Machine-learning estimates, not calculations

[ML-r²SCAN+rVV10] niobium disilicide (101̄0) [P6₂22]/hafnium triselenide (001) [P2₁/m] (remark: this method failed a lab check: work of separation): W_sep = 1.36 J m⁻²
[ML-r²SCAN+rVV10] molybdenum disilicide (110) [I4/mmm]/indium monoselenide (0001) [R3m] (remark: this method failed a lab check: work of separation): W_sep = 0.63 J m⁻²